compound  space group  method  predicted Eg [eV]
CuBa2GaTe3  P3m1  ML-DD-r²SCANH with spin-orbit coupling  1.02
Zn₄Al₃Zr₂Y₃  Amm2, #38  ML-HSE06  0.00
AgIn₂Y₃Te₂S₈  I4̄2d, #122  ML-HSE06  1.41
CsAlSi7Te12  P1  ML-DD-r²SCANH with spin-orbit coupling  3.09